# A fitted model's guesses for known or invented materials (not simulated directly)

## InPd2Y (Fm-3m)
ML-r2SCAN meta-GGA results
phonon-limited resistivity at 300 K: 23.0 μΩ cm

## H10C21S9N10 (C2/c)
ML-r²SCAN+rVV10 results
hole mass: 6.6 m_e